To the reader: each result here is what a machine-learned model estimates the named functional would give, not a calculation or measurement. Some random noise has been added.

ML-estimated r2SCAN+rVV10 predicts the interfacial work of separation (both surfaces relaxed, impurity retained by the one that binds it more strongly) for the interface between NiAl(110) and molybdenum disilicide-type WSi2(001) containing N at 6.1 atoms per nm² (remark: this method has passed no lab check, and failed one on pairs that react) to be about 2.7 J/m².
For Ag(111) deposited over S impurities at 1.1e15 cm⁻² on wolframite-type InTaO4(010) (remark: this method failed a lab check: a work of adhesion's change between two substrates), we find the ML-estimated r2SCAN+rVV10 relaxed work of adhesion to be about 0.4 J/m2.
Modelling a defect pair in SiGe (F-43m) with Ta occupying one Si site next to Mn substituting for Si with ML-estimated HSE06, one finds that the binding energy (separated minus paired, all defects neutral) is about 1.4 eV.
Our ML-estimated HSE06 estimate of the neutral-state binding energy for a pair of adjacent defects in SiGe (F-43m) comprising Mg occupying one Si site and Zn occupying one Ge site is about 1.4 eV.
When one Ba atom in place of a host La atom adjacent to a single O vacancy in La2O3 is treated with ML-estimated HSE06, the neutral-pair binding energy is 4.0 eV.
For a system consisting of N occupying one Si site at the junction of Ti5Si3 (Mn5Si3 type) and SiGe(001) (remark: an idealized interface), the ML-estimated r2SCAN segregation energy (minimum dopant energy over interface sites minus its energy within the semiconductor) is -4.9 eV.
Q: What is the ML-estimated HSE06 capture energy (drop in energy on adding one neutral interstitial to the neutral cluster) for Ge containing S at an interstitial site attached to a monovacancy with three Zn substituted in its first shell? A: 5.13 eV.
If ML-estimated r2SCAN+rVV10 is used for Co(0001) deposited over Si impurities at 8.1e14 cm⁻² on molybdenum disilicide-type WSi2(001) (remark: this method has passed no lab check, and failed one on pairs that react), the resulting impurity-modified work of separation is 2.8 J/m².
If you need the interfacial segregation energy (energy at the preferred interface site, taking the semiconductor interior as zero) for Se substituting for Ge where TaGe2 meets Ge(111) (remark: an idealized interface), ML-estimated r2SCAN gives -2.5 eV.
